| formula | space group | method | average lattice thermal conductivity κL at 300 K without isotope scattering (Boltzmann transport equation, r2SCAN) [W/(m K)] |
|---|---|---|---|
| Al4Ga2O9 | Pmm2 | ML-DFT-r2SCAN | 14 |